ML-r²SCAN+rVV10 predicts that BiNbO4(010) [Pnna] on K2Pt(110) [Fm-3m] (remark: this method failed a lab check) has an ideal work of separation of 1.14 J/m2.
ML-r²SCAN+rVV10 with HSE06 band edges gives a Ti(0001) [P6_3/mmc] contact on CdF2(111) [Fm-3m] (remark: this method failed a lab check) a Φ_Bn of 0.19 eV.
ML-hybrid DFT (HSE06) gives hexagonal LuP7O19 (P-6c2) a predicted band-gap energy of 7.14 eV.
ML-r²SCAN+rVV10 with HSE06 band edges predicts that monolayer GaTe on AuIn2(111) (remark: this method failed a lab check) has a Φ_Bn of 0.59 eV.
ML-r²SCAN+rVV10 with HSE06 band edges predicts that Br on Se's site in Li2Se (Fm-3m) (remark: further charges may be stable) has a trap level E_t − E_v (+/0) of 3.61 eV.
ML-r²SCAN+rVV10 predicts that the Rh(100)/monolayer HfS2 contact has an unrelaxed W_sep of 2.02 J/m2.
ML-r²SCAN+rVV10 gives rhombohedral Ag2SnGeBr6 (R3) a bulk modulus of 17.3 GPa.
ML-HSE06 + spin-orbit coupling gives the interface of In0.375Ga0.625As0.125Sb0.875 with GaSb, pseudomorphic on GaSb(001) (remark: this method failed a lab check) a CBO (GaSb relative to In0.375Ga0.625As0.125Sb0.875) of 0.26 eV.
ML-r²SCAN+rVV10 predicts that amorphous 73.2ZnO-23.7SiO2-3.1In2O3 (mol%) (remark: a learned potential made the glass) has a tensile modulus of 87 GPa.
ML-DFT (r2SCAN) predicts that amorphous 78TeO2-22La2O3 (mol%) (remark: a learned potential made the glass) has a predicted electronic band gap taking tail states into account of 2.78 eV.
ML-DFT (r2SCAN) predicts that the (010) surface of Sc2In3GaAs2 (Pmm2) has a work function of 4.08 eV.
ML-hybrid DFT (HSE06) gives monoclinic K4W3Mo3O20 (P2_1/m) a high-frequency dielectric constant of 3.36.